| crystal | space group | functional | cell volume per atom [Å3/atom] |
|---|---|---|---|
| Fr3Cs2RbAl2O6 | #12 | ML-r2SCAN+rVV10 | 22.9 |